Machine-learning estimates, not calculations

compound & space group & system & theory & remark & result \\
\hline
polar orthorhombic HfO2 & Pca21 & Lu at a site normally held by Hf in the first coordination shell of the Al_Hf substitutional defect & ML-HSE06 & - & neutral binding energy 1.26 eV \\
bixbyite In2O3 & - & complex of a tin atom occupying an indium site and interstitial chromium & ML-predicted HSE06 & - & charge-conserving binding energy for Sn_In(+1) + Cr_i(+1) → Sn_In–Cr_i(+2) -0.39 eV \\
wurtzite ZnO & - & Mo_Zn substitutional defect with Sn on the Zn sublattice as its nearest neighbour & estimated HSE06 & shallow levels aren't counted & +3/+2 ionization level above the VBM 1.66 eV \\
theta-Al2O3 & - & Ag on Al's site next to interstitial N & ML-estimated HSE06 & - & binding energy (positive if they attract) (Fermi level at the conduction band's bottom) -0.91 eV \\
β-Ga2O3 & - & Ag_Ga-V_Ga pair & surrogate HSE06 & shallow levels aren't counted & ε(0/-1) measured down from the conduction band edge 2.51 eV \\
4H-SiC & - & Zn_C substitution beside Fe at a Si site & ML-predicted HSE06 & - & binding energy associated with Fe_Si(0) + Zn_C(0) → Fe_Si–Zn_C(0) 1.87 eV \\
orthorhombic Si2N2O & - & interstitial Ta atoms in charge state +3 & estimated r2SCAN & - & kinetic barrier to long-range diffusion 1.17 eV \\
wurtzite GaN & - & interstitial Be and an extra Ga atom between lattice sites on neighbouring sites & ML-predicted HSE06 & - & equilibrium binding energy at mid-gap -1.39 eV \\
CuAu-I ordered InGaAs2 & - & germanium on the gallium site paired with an oxygen atom at an interstitial site, an ordered alloy & estimated HSE06 & - & binding energy with pair and constituents neutral 0.09 eV \\
Cu2O & - & Cr atom at an interstitial site in the +3 charge state, cuprite & ML-estimated HSE06 & - & rate-limiting migration barrier 0.79 eV \\
diamond cubic Si & - & interstitial N beside a Pt atom occupying a Si site & estimated HSE06 & - & pair binding energy (Pt_Si(0) + N_i(+1) → Pt_Si–N_i(+1)) 1.31 eV \\
SiGe, ordered as zinc blende (the real alloy is random) & - & B_Si substitutional defect and W at a site normally held by Si side by side & surrogate HSE06 & - & pair binding energy at total charge +1 0.54 eV \\
zinc-blende ZnTe & - & interstitial Ti atoms carrying total charge 0 & ML-HSE06 & - & long-range migration barrier 1.15 eV \\
beta-Si3N4 & - & nearest-neighbor pair of a C_i interstitial and a C_Si substitution & ML-HSE06 & - & binding energy (positive if they attract) (C_Si(0) + C_i(-2) → C_Si–C_i(-2)) 3.15 eV \\
A-type La2O3 & - & Cu substituting for La and Zn on the La sublattice side by side & estimated HSE06 & - & binding energy (positive if they attract) (Cu_La(0) + Zn_La(0) → Cu_La–Zn_La(0)) 0.79 eV \\
cassiterite (SnO2) & - & I on O's site next to Li on Sn's site & surrogate HSE06 & - & binding energy (positive if they attract) (Fermi level at the valence band's top) 4.76 eV \\